Estimates for ideal, clean interfaces

Calculations on Ni2In3 (0001) [P-3m1] on top of HfB12 (111) [Fm-3m] with ML-predicted r2SCAN+rVV10 yield an ideal work of separation (W_sep) of 2.44 J/m2. With ML-predicted r2SCAN+rVV10, we obtain for CoSi2 (110) [Fm-3m] on top of MoSi2 (001) [I4/mmm] an ideal work of separation (W_sep) of 2.96 J/m2. With ML-predicted r2SCAN+rVV10, we obtain for Au (100) [Fm-3m] on top of CdF2 (110) [Fm-3m] (remark: this method failed a lab check: work of separation) an ideal work of separation (W_sep) of 0.8 J/m2. With ML-predicted r2SCAN+rVV10, we obtain for TiW (100) [Fd-3m] [bcc (100)] on top of Hg3S2Cl2 (100) [I213] (remark: this method failed a lab check: work of separation) an ideal work of separation (W_sep) of 3.69 J/m2. With ML-predicted r2SCAN+rVV10, we obtain for YCuO2 (10-10) [P63/mmc] on top of Bi2O2Se (101) [I4/mmm] an ideal work of separation (W_sep) of 0.53 J/m2. With ML-predicted r2SCAN+rVV10, we obtain for Pt (111) [Fm-3m] on top of SnSe (111) [Cmcm] (remark: this method failed a lab check: work of separation) an ideal work of separation (W_sep) of 1.87 J/m2. Calculations on SrTl (100) [Pm-3m] on top of CuInSe2 (101) [I-42d] with ML-predicted r2SCAN+rVV10 (remark: this method failed a lab check: work of separation) yield an ideal work of separation (W_sep) of 1.73 J/m2. Calculations on Im-3m W(110) on R-3m NaInSe2(10-14) with ML-predicted r2SCAN+rVV10 (remark: this method failed a lab check: work of separation) yield an ideal work of separation (W_sep) of 1.88 J/m2. With ML-predicted r2SCAN+rVV10, we obtain for Hf5Si3 (10-10) [P63/mcm] on top of Ir (100) [Fm-3m] an ideal work of separation (W_sep) of 6.4 J/m2. With ML-predicted r2SCAN+rVV10, we obtain for MoP2 (010) [Cmc21] on top of AgInO2 (01-12) [R-3m] (remark: this method failed a lab check: work of separation) an ideal work of separation (W_sep) of 1.3 J/m2. With ML-predicted r2SCAN+rVV10, we obtain for I41/a CaMoO4(101) on Fd-3m Si(100) an ideal work of separation (W_sep) of 0.89 J/m2. With ML-predicted r2SCAN+rVV10, we obtain for Sm2O2S (0001) [P-3m1] on top of Tm2O2S (0001) [P-3m1] an ideal work of separation (W_sep) of 2.32 J/m2. With ML-predicted r2SCAN+rVV10, we obtain for LaZn5 (0001) [P6/mmm] on top of TiSb2 (112) [I4/mcm] an ideal work of separation (W_sep) of 2.07 J/m2. With ML-predicted r2SCAN+rVV10, we obtain for Pt3Si (11-1) [C2/m] on top of Co2B (110) [I4/mcm] an ideal work of separation (W_sep) of 4.16 J/m2. With ML-predicted r2SCAN+rVV10, we obtain for LaCu2 (10-11) [P6/mmm] on top of Cr3C2 (001) [Pnma] an ideal work of separation (W_sep) of 3.15 J/m2. Calculations on Fm-3m NiSi2(110) on Pbca HfO2(010) with ML-predicted r2SCAN+rVV10 (remark: this method failed a lab check: work of separation) yield an ideal work of separation (W_sep) of 1.06 J/m2. With ML-predicted r2SCAN+rVV10, we obtain for MoN (11-20) [P63mc] on top of LaPt2 (111) [Fd-3m] an ideal work of separation (W_sep) of 3.39 J/m2. With ML-predicted r2SCAN+rVV10, we obtain for Sb2Te3 (0001) [R-3m] on top of AlNbO4 (20-1) [C2/m] an ideal work of separation (W_sep) of 0.22 J/m2. With ML-predicted r2SCAN+rVV10, we obtain for RuB2 (001) [Pmmn] on top of AlInN2 (010) [Pmc21] [wurtzite (10-10)] (remark: this method failed a lab check: work of separation) an ideal work of separation (W_sep) of 2.62 J/m2. With ML-predicted r2SCAN+rVV10, we obtain for Ta5Ge3 (110) [I4/mcm] on top of Al (100) [Fm-3m] an ideal work of separation (W_sep) of 3.39 J/m2. Calculations on Ca (111) [Fm-3m] on top of Zr5Si3 (0001) [P63/mcm] with ML-predicted r2SCAN+rVV10 yield an ideal work of separation (W_sep) of 1.81 J/m2. With ML-predicted r2SCAN+rVV10, we obtain for Mo2GaC (10-10) [P63/mmc] on top of Xe (110) [Fm-3m] (remark: this method failed a lab check: work of separation) an ideal work of separation (W_sep) of 0.18 J/m2. Calculations on ZrSe3 (001) [P21/m] on top of AlInN2 (100) [Pmc21] [wurtzite (11-20)] with ML-predicted r2SCAN+rVV10 yield an ideal work of separation (W_sep) of 0.49 J/m2. Calculations on Pm-3m Ba3SnO(111) on P63/mmc Hf2S(0001) with ML-predicted r2SCAN+rVV10 yield an ideal work of separation (W_sep) of 2.17 J/m2. Calculations on ZrSiSe (001) [P4/nmm] on top of IrSi (011) [Pnma] with ML-predicted r2SCAN+rVV10 yield an ideal work of separation (W_sep) of 0.7 J/m2. Calculations on NaRhO2 (10-14) [R-3m] on top of SrTiO3 (100) [Pm-3m] with ML-predicted r2SCAN+rVV10 yield an ideal work of separation (W_sep) of 1.48 J/m2. With ML-predicted r2SCAN+rVV10, we obtain for NiSi (111) [Pnma] on top of TaP (101) [I41md] an ideal work of separation (W_sep) of 3.62 J/m2. Calculations on Pm-3m Ti3InN(100) on Pm-3m ScAl3(110) with ML-predicted r2SCAN+rVV10 yield an ideal work of separation (W_sep) of 2.95 J/m2. Calculations on P63/mcm Hf5Ge3(10-10) on Pnma PtSi(101) with ML-predicted r2SCAN+rVV10 yield an ideal work of separation (W_sep) of 3.81 J/m2. With ML-predicted r2SCAN+rVV10, we obtain for Cmcm ZrSi(010) on Pm-3m BaSnO3(100) (remark: this method failed a lab check: work of separation) an ideal work of separation (W_sep) of 1.77 J/m2. With ML-predicted r2SCAN+rVV10, we obtain for AgGaSe2 (103) [I-42d] on top of Ba2TiO4 (010) [P21/c] an ideal work of separation (W_sep) of 0.81 J/m2. Calculations on ZrGe2 (010) [Cmcm] on top of CaF2 (111) [Fm-3m] with ML-predicted r2SCAN+rVV10 (remark: this method failed a lab check: work of separation) yield an ideal work of separation (W_sep) of 0.64 J/m2.